Q: What does ML-HSE06 give for Ca on Bi's site in CaBiAlO4 in Cmcm (remark: further charges may be stable)?
A: The acceptor level (0/1−) above Ev is 0.42 eV.